Predictions of a model fitted to DFT (not calculations):

Task: estimate the ML-r2SCAN result for NaTi6O4Hf4 (P2_1/m).
Answer: bulk modulus K 132 GPa

Q: What does ML-HSE06 give for Ga2ReGe (P4_2/mnm)?
A: The estimated E_gap is 0.80 eV.

Q: What does ML-r2SCAN+rVV10 give for Mo2SnHo3I3O11 (P-4m2)?
A: The electron band mass is 1.77 mₑ.

Task: estimate the ML-r2SCAN result for the TaNb/a-HfSiO4 interface (remark: a learned potential made the glass).
Answer: unrelaxed interfacial separation energy per unit area 2.22 J/m²

Q: What does ML-r2SCAN on a learned potential's paths give for migration of the Br vacancy in Er2K35SeBr21O20 (P-1) (ion charge: 3, path: the easiest)?
A: The migration energy ΔEm is 0.82 eV.

Q: What does ML-r2SCAN+rVV10 give for a P6_3/mmc C(0001)/Pm-3m NbO(100) junction, lattice match 2 (remark: this method failed a lab check)?
A: The W_sep is 1.62 J/m².

Q: What does ML-r2SCAN+rVV10 give for a (101) slab of Ag3NiSr4Sb7 (P-42m)?
A: The vacuum work function is 4.07 eV.

Q: What does ML-r2SCAN+rVV10 give for Fddd Ag2SeO4(001) on R3m GeTe(11-20) (remark: this method failed a lab check)?
A: The W_sep is 0.80 J/m².

Task: estimate the ML-r2SCAN+rVV10 with HSE06 band edges result for V2O5(001) (shcherbinaite type) covered by CuZn(110).
Answer: n-SBH 0.48 eV

Q: What does ML-r2SCAN give for Si27.4Ta6O59.9N6.7 glass (remark: a learned potential made the glass)?
A: The energy of formation is -2.68 eV atom⁻¹.

Task: estimate the ML-r2SCAN result for 3C-SiC(110) covered by Pd3Sn.
Answer: interfacial energy per unit area (γ_int) 1.72 J/m²

Task: estimate the ML-r2SCAN+rVV10 with HSE06 band edges result for a P-4m2 CdZnTe2(001) [zincblende (100)]/P6_3/mmc MoSe2(0001) heterostructure.
Answer: barrier height for holes going from CdZnTe2 to MoSe2 0.60 eV

Task: estimate the ML model of a learned potential result for Te-Se-As-Ga glass (28 at.% Se, 11 at.% As and 3 at.% Ga, balance Te).
Answer: density ρ 5.26 g/cm3

Q: What does ML-r2SCAN+rVV10 give for SnZrCl6 (P321)?
A: The isotopically pure average lattice thermal conductivity at 300 K (r2SCAN, BTE) is 0.54 W/mK.

Q: What does ML-r2SCAN give for HfHgCuS4 (P2_12_12_1)?
A: The bulk modulus K is 56 GPa.

Task: estimate the ML-r2SCAN result for a (100) slab of DyO4As (Aem2) (remark: 4f levels left out).
Answer: ionisation energy 7.81 eV